Surrogate-model predictions

We ran surrogate r2SCAN+rVV10 on R-3m Y2C(0001) on P6322 Ni3N(0001) and found that its work of separation per unit area is 4.17 J m-2.

We ran surrogate r2SCAN+rVV10 on Im-3m Li(110) on Cc Ga2Se3(010) (remark: this method failed a lab check: work of separation) and found that its work of separation per unit area is 1.82 J m-2.

When the PrBr3 (10-10) [P6_3/m]/Be2C (111) [Fm-3m] interface is calculated with surrogate r2SCAN+rVV10, the work of separation per unit area is 0.24 J m-2.

We ran surrogate r2SCAN+rVV10 on the Fe (110) [Im-3m]/InSe (0001) [R3m] interface (remark: this method failed a lab check: work of separation) and found that its work of separation per unit area is 1.09 J m-2.

When Pm-3m Ca3BiN(110) on I4/mmm Ca4Sb2O(001) is calculated with surrogate r2SCAN+rVV10, the work of separation per unit area is 0.6 J m-2.

When Pnma Sr2Sn(001) on R-3m KLaS2(10-11) is calculated with surrogate r2SCAN+rVV10, the work of separation per unit area is 0.68 J m-2.

We ran surrogate r2SCAN+rVV10 on the LaCu2 (10-10) [P6/mmm]/RbNdSe2 (10-14) [R-3m] interface (remark: this method failed a lab check: work of separation) and found that its work of separation per unit area is 1.09 J m-2.

We ran surrogate r2SCAN+rVV10 on the Ni2Ge (101) [Pnma]/LuPd (110) [Pm-3m] interface and found that its work of separation per unit area is 3.02 J m-2.

We ran surrogate r2SCAN+rVV10 on the RbH (110) [Fm-3m]/Cu2HgSiTe4 (001) [I-42m] interface and found that its work of separation per unit area is 0.89 J m-2.

We ran surrogate r2SCAN+rVV10 on Fd-3m Bi2Ir2O7(111) on Pm-3m MgAu(111) and found that its work of separation per unit area is 2.45 J m-2.

We ran surrogate r2SCAN+rVV10 on the TiO (20-1) [C2/m]/RbCl (100) [Fm-3m] interface (remark: this method failed a lab check: work of separation) and found that its work of separation per unit area is 0.49 J m-2.

We ran surrogate r2SCAN+rVV10 on Pm-3m TmIn3(110) on P4/mcc NbTe4(100) and found that its work of separation per unit area is 1.28 J m-2.